Read every value below as a machine-learned estimate of what the stated method would give, not as a calculation or measurement. Some random noise has been added.

If ML-r2SCAN is used for a single As atom replacing Si placed at the Gd (hcp)-on-Si(001) interface (remark: an idealized interface), the resulting dopant segregation energy (best interface site relative to the semiconductor interior, negative if the interface is preferred) is -2.3 eV.
At the ML-r2SCAN level, the segregation energy (negative when the best interface site is more stable than a site inside the semiconductor) for substitutional Sn at the ScIn3/SiGe(001) interface (remark: an idealized interface) is 0.2 eV.
The ML-r2SCAN functional places the segregation energy (final minus initial energy as the dopant leaves the semiconductor interior for the best interface site) for a single Cl interstitial at the interface that Ge(001) forms with PtGe2 (remark: an idealized interface) at -1.6 eV.
[ML-r2SCAN] The segregation energy per atom (most stable interface position minus a position inside the semiconductor) for the Fe interstitial at the Ta5Si3 (relaxed from COD 1528331)/Ge(001) interface (remark: an idealized interface) is about -4.0 eV.
The dopant segregation energy (positive if the dopant prefers the semiconductor interior to every interface site) obtained with ML-r2SCAN for Mo at an interstitial site where FeB4 meets Si(110) (remark: an idealized interface) is about -2.3 eV.
ML-r2SCAN puts the segregation energy (best interface site versus semiconductor bulk, negative values favour pile-up) for an extra C atom between lattice sites at the buried interface of Gd (hcp)-covered SiGe(110) (remark: an idealized interface) at about -4.2 eV.
Using ML-r2SCAN, we find that the interfacial segregation energy (energy at the preferred interface site, taking the semiconductor interior as zero) for substitutional N on the Si site at the Zr2Cu/Si(111) interface (remark: an idealized interface) is about -2.7 eV.
[ML-r2SCAN] The interface segregation energy for Se at a site normally held by Si at the Si(001) face beneath a layer of MoN (remark: an idealized interface) is -2.1 eV.
Q: What is the ML-r2SCAN interfacial segregation energy for a single P atom replacing Si at the interface between Y5Ge3 and Si(111) (remark: an idealized interface)? A: about -1.3 eV.
ML-r2SCAN predicts the segregation energy for the Ir/Ge(001) interface with the Be_Ge substitutional defect (remark: an idealized interface) to be -0.73 eV.
The predicted energy of segregation (dopant at the optimal interface site minus dopant in the semiconductor) for WGe2 on Si(110) with substitutional Be on the Si site at the interface (remark: an idealized interface), using ML-r2SCAN, is -1.0 eV.
Modelling substitutional Ga on the Si site at the junction of ScB2 and Si(001) (remark: an idealized interface) with ML-r2SCAN, one finds that the energy of segregation (dopant at the optimal interface site minus dopant in the semiconductor) is -1.0 eV.
The ML-r2SCAN prediction for the segregation energy of Be on the Ge sublattice sitting between the Ru film and the Ge(001) surface (remark: an idealized interface) is -1.2 eV.
Evaluating the segregation energy (best interface site versus semiconductor bulk, negative values favour pile-up) for the ZrGe/SiGe(110) heterointerface hosting the Na interstitial (remark: an idealized interface) with ML-r2SCAN gives -1.0 eV.
Applied to the Sb-on-Si substitution located at the Si(001)/TiRu (relaxed from COD 1537946) boundary (remark: an idealized interface), ML-r2SCAN gives the segregation energy (best interface site versus semiconductor bulk, negative values favour pile-up) as about -0.56 eV.
